Estimates for ideal, clean interfaces

{"formula": "Ni₃N(0001) on rhombohedral InSe(0001)", "xc": "surrogate r2SCAN+rVV10", "remark": "this method failed a lab check: work of separation", "interfacial work of separation [J m⁻²]": 1.25}